# ML estimates for possibly hypothetical materials

ML-r2SCAN+rVV10 predicts that amorphous tantalum yttrium silicon oxide (Y/(Ta+Y+Si) = 0.18, Si/(Ta+Y+Si) = 0.14) (remark: a learned potential made the glass) has an average coordination number of the cations of 5.63. ML-r2SCAN meta-GGA gives Ga3RhO (space group Cmcm) a reflectance (λ = 650 nm) of 51.8 %. ML-r2SCAN meta-GGA predicts that Sr₃CaIrO₆ (space group R3̄c) (at 300 kelvin) has a phonon thermal conductivity for a grain size of 100 nm of 3.62 W/m-K. ML-r2SCAN + spin-orbit coupling predicts that CuAl₂SbO₆ (space group C2/m) has a VB spin-splitting coefficient α of 0.0000 eV Å.